Estimated by a model fitted to DFT

ML-estimated HSE06 predicts that the nickel–vacancy pair moving on the zinc sublattice in zincblende ZnSe [F-43m, #216] (q=-2) has a migration barrier of 1.58 eV.

ML-r²SCAN gives the indium–vacancy pair moving on the niobium sublattice in bcc Nb [Im-3m, #229] a migration barrier of 1.02 eV.

estimated r²SCAN predicts that Mgᵢ migration in diamond-cubic C [Fd-3m, #227] (q=0) has a migration barrier of 1.99 eV.

estimated r²SCAN gives F migration by the vacancy mechanism in BeO [P63mc] (wurtzite, on O's site, paired with a vacancy of O, charge +1) a migration barrier of 4.73 eV.